Surrogate-model predictions

Compound & Symmetry & System & Functional & Binding energy ((Be$_{Hf}$–Hf$_{O}$) (q = +5) formed from Be$_{Hf}$ (q = -1) + Hf$_{O}$ (q = +6), positive if bound) [eV] \\
\hline
monoclinic HfO2 & P21/c & Be on Hf's site next to Hf on O's site & estimated HSE & 4.27 \\